{"formula": "SmRhIn", "sg": "P-62m", "case": "neutral In vacancy, In-rich", "xc": "ML-r²SCAN", "ΔE_f [eV]": 2.2}